# Neural-network predictions for known or invented materials (not simulated directly)

Mg on Ga's site in GaAs [F-43m] was studied in ML-r2SCAN (remark: further charges may be stable), where its transition level above valence band (0/-1) equals 0.03 eV.
Within ML-r²SCAN+rVV10 with HSE06 band edges, Mg on Al's site in AgCd2AlTe4 [I-42m] (remark: further charges may be stable) is found to have a transition level above valence band (0/-1) of 0.06 eV.